# Predictions of a model fitted to DFT for known or invented materials

According to ML-r²SCAN+rVV10, ScGaHfO5 (scandium gallium hafnium oxide) [Pnma] has an estimated band gap of 4.29 eV.

At the ML-r²SCAN with HSE06's shift level, SiBLaOxNy glass (Si:B:La = 64:22:14, O:N = 89:11) (remark: a learned potential made the glass; this method failed a lab check) shows an estimated E_g (Tauc) of 5.91 eV.

According to ML-r²SCAN with HSE06 band edges, the point defect Ti_Hf in TiHf7O16 (titanium hafnium oxide) [Immm] (at the allowed chemical potentials that minimize its formation energy) (remark: further charges may be stable) has a formation energy with the Fermi level at midgap of 0.42 eV.

According to ML-r²SCAN, quasi-harmonic to first order, Mg1 N5 P1 Sn1 Zn2 [P21] has an α_V/3 at 300 K (r2SCAN) of 5.0 10⁻⁶/K.

At the ML-r²SCAN with HSE06 band edges level, ZrAg on GaAs(110) (remark: this method failed a lab check) shows an electron Schottky barrier of 0.53 eV.

At the ML-DFT (r2SCAN) level, the dilute limit of Ga doping in bcc calcium shows a solution enthalpy referenced to the pure solute element of -0.30 eV.

At the ML-r²SCAN+rVV10 level, CsYMgSe3 [Cmcm] shows a hole effective mass of 1.01 m₀.

At the ML-DFT (r2SCAN) level, NiPt3Be2 [C2/m] shows a K_0 of 222 GPa.

At the ML-HSE06 + SOC level, In0.1875Al0.125Ga0.6875As0.8125P0.1875/In0.625Al0.375P, coherently strained to (110)-oriented InAs (remark: this method failed a lab check) shows a CBM of In0.625Al0.375P relative to In0.1875Al0.125Ga0.6875As0.8125P0.1875 of 0.53 eV.

At the ML-r²SCAN+U level, Mg3V3NiAsO16 [P-6c2] shows a modulus of elasticity in shear of 44.6 GPa.

At the ML-DFT (r2SCAN) level, Ca10Zn4Ge7 (calcium zinc germanide) [P312] shows an estimated band gap of 0.00 eV.

According to ML-r²SCAN+rVV10, Ti2NbCl4S2 [P3m1] has an estimated band gap of 0.00 eV.

At the ML-DFT (r2SCAN) level, the (10-10) face of SrNi2As (strontium nickel arsenide) [P63/mmc] shows a vacuum work function of 3.56 eV.

According to an ML model of a learned potential, SiLaTaOxNy glass (Si:La:Ta = 41:32:27, O:N = 71:29) has a ρ_mass of 5.64 g/cc.

At the ML-HSE06 + SOC level, Hg0.125Zn0.875Se/MgS0.5Se0.375Te0.125, coherently strained to (001)-oriented AlAs0.75Sb0.25 (remark: this method failed a lab check) shows a CBM of MgS0.5Se0.375Te0.125 relative to Hg0.125Zn0.875Se of 0.87 eV.

At the ML-DFT (r2SCAN) level, amorphous PbNbBOx (Pb:Nb:B = 39:38:23) (remark: a learned potential made the glass) shows a static dielectric constant ε_0 of 19.3.

At the ML-DFT (r2SCAN) level, Mg0.85Si0.15O1.15 glass (remark: a learned potential made the glass) shows a static dielectric constant ε_0 of 9.3.

At the ML-r²SCAN+rVV10 level, HfLaOxNy glass (Hf:La = 72:28, O:N = 59:41) (remark: a learned potential made the glass) shows a mass density ρ_m of 8.71 g/cc.

At the ML-HSE06 + SOC level, AlAs0.375Sb0.625/AlAs0.3125Sb0.6875 on InP(110) (remark: this method failed a lab check) shows a VBM of AlAs0.375Sb0.625 relative to AlAs0.3125Sb0.6875 of -0.07 eV.

At the ML-DFT (r2SCAN) level, Pd2As (palladium arsenide) [Pnma] shows an estimated band gap of 0.00 eV.

According to ML-DFT (r2SCAN), the intermetallic Sr2Ag2Al(112) surface [Immm] has a surface formation energy of 0.65 J m-2.

At the ML-DFT (r2SCAN) level, a-Al2O3 with a V3Ba metal gate (remark: a learned potential made the glass) shows a rigid work of separation of 2.00 J m-2.

According to ML-r²SCAN+D3, Ga6Ge10S34Se50 glass (remark: a learned potential made the glass) has a formation energy of -0.09 eV per atom.

According to ML-DFT (r2SCAN), Ag1 Bi1 O7 Ra1 Si2 [P21/m] has a high-frequency dielectric constant ε_∞ of 3.56.

According to ML-r²SCAN+rVV10, monolayer Bi2Te3 on Ag(100) has an unrelaxed W_sep of 0.82 J m-2.

At the ML-DFT (r2SCAN) level, Be2 In1 Ir7 Pt3 Zr1 [P4/mmm] shows a formation energy per atom of -0.47 eV per atom.

According to an ML model of a dielectric-dependent hybrid + SOC, PbSnO3/La0.5Bi0.5InO3 on PbZrO3(001) (remark: this method failed a lab check) has a VBM of PbSnO3 relative to La0.5Bi0.5InO3 of -0.05 eV.

At the ML-DFT (r2SCAN) level, Te0.56Si0.44O2 glass (remark: a learned potential made the glass) shows a static dielectric constant ε_0 of 11.5.

At the ML-DFT (r2SCAN) level, the interface between Zr5Ge3 and Si(100) shows an areal energy density of the interface of 0.55 J m-2.

According to ML-r²SCAN+rVV10 with HSE06 band edges, hexagonal KSnAs(10-10) grown on tetragonal MgF2(100) has a VBM of KSnAs relative to MgF2 of 7.04 eV.

At the ML-DFT (r2SCAN) level, La2 O6 Pd1 Si1 [Fdd2] (300 K) shows an isotopically pure lattice thermal conductivity of 3.7 W/m·K.

At the ML-DFT (r2SCAN) level, Sr5ZrTi4O15 (strontium zirconium titanium oxide) [R-3m] shows a hole effective mass of 2.13 m₀.